Neural-network predictions for real and hypothetical materials (not simulated directly)

| crystal | space group | case | theory | remark | result |
|---|---|---|---|---|---|
| ZnHf2As3 | No. 115 | - | ML-r²SCAN, from the Fermi surface | - | direction-averaged plasma frequency 4.2 eV |
| Cu2AgPSe4 | No. 121 | Fe_Cu | ML-r²SCAN with HSE06 band edges | further charges may be stable | charge-state transition level (0/+1) referenced to the VBM 0.9 eV |
| CoZn2AsO6 | No. 142 | - | ML-r²SCAN+U and HSE06 | - | electronic contribution to the dielectric constant 4.3 |
| Al3Sc(111) on BaO(001) (rock salt structure) | - | - | ML-r²SCAN+rVV10 with HSE06 band edges | - | φ_Bn 0.4 eV |
| ZrAs2O5 | No. 15 | - | ML-r²SCAN+U | - | estimated energy gap 3.6 eV |
| TiAl in contact with diamond(110) | - | - | ML-r²SCAN | - | areal energy density of the interface 2.7 J m⁻² |
| ScTbBr3 | No. 55 | - | ML-r²SCAN+rVV10 and HSE06 | - | static dielectric constant κ 9 |
| BiAgCdSe3 | No. 11 | - | ML-r²SCAN+rVV10 | - | electron effective mass m* 0.3 mₑ |